Estimates, from a fitted model

# ML-estimated formation enthalpy [eV per atom]; ML-estimated highest optical phonon frequency [meV]; ML-estimated atomic volume Ω [Å³]; ML-estimated bulk modulus [GPa]; ML-estimated linear expansion coefficient [10⁻⁶/K]
TeBr2 is -0.32, 27.4, 33.8, 13.2, 32.1
As2S is -0.13, 44.2, 25.0, 13.3, 28.4
Nd3Ga5SnO14 is -2.74, 97.3, 12.87, 141, 7.7
P63mc Rh7C3 is 0.01, 82.9, 11.67, 250, 9.0
NdO4 (P4/mbm, no. 127) is -1.96, 132, 13.40, 83, 19.1
Ta5Pb3 (P6_3/mcm, no. 193) is 0.05, 25.0, 20.1, 126, 9.5
PrSn2 is -0.73, 20.5, 27.4, 57, 15.1
CrS2 is -0.76, 52.5, 16.58, 59, 10.1
Cr0.952B1.9Si0.1 is -0.39, 118, 7.93, 224, 10.1
Pt8Ga21 is -0.50, 29.8, 16.65, 124, 13.8
CaH2Cl2O is -1.93, 257, 15.85, 29.6, 24.4
LaO2 is -3.27, 85.4, 14.99, 146, 13.3
Fe4NiO7 is -1.64, 83.2, 10.16, 201, 9.4
Y5Co2 is -0.16, 22.7, 25.5, 49.1, 13.3
TiCu3 is -0.08, 34.4, 12.82, 138, 14.2
Ca2MoH12Cl2O9 is -1.53, 388, 10.82, 31.5, 20.7